Machine-learning estimates, not calculations

Crystal, Theory, Remark, Work of separation W_sep [J/m2]
P21/c MoO2(10-1) on Fd-3m MgAl2O4(111), ML-predicted r2SCAN+rVV10, this method failed a lab check: work of separation, 1.53
I4/m Ti5Te4(100) on P63/mmc Mg(10-11), ML-predicted r2SCAN+rVV10, -, 0.6
Y2BiO2(103)/Be(0001) junction, ML-predicted r2SCAN+rVV10, -, 1.45
Fd-3m ZrW2(111) on Im-3m W(100), ML-predicted r2SCAN+rVV10, -, 5.71
SrRuO3(010)/SrZnF4(001) junction, ML-predicted r2SCAN+rVV10, this method failed a lab check: work of separation, 1.39
Y2Si2O7(010)/CaO2(001) junction, ML-predicted r2SCAN+rVV10, -, 0.91
Cu3Au(100)/hexagonal CdSe(10-10) junction, ML-predicted r2SCAN+rVV10, this method failed a lab check: work of separation, 1.3
Ti3AlN(110)/LaInO3(110) junction, ML-predicted r2SCAN+rVV10, this method failed a lab check: work of separation, 3.4
La(111) coating on Ga2O3(0001) (corundum structure), ML-predicted r2SCAN+rVV10, this method failed a lab check: a work of adhesion's change between two substrates, 2.52
I4122 CdAs2(100) on Fm-3m ZrO2(111), ML-predicted r2SCAN+rVV10, -, 0.57
cubic TaN(100)/LaOBr(001) junction, ML-predicted r2SCAN+rVV10, this method failed a lab check: work of separation, 0.47
V3B4(001)/BaHCl(001) junction, ML-predicted r2SCAN+rVV10, this method failed a lab check: work of separation, 0.69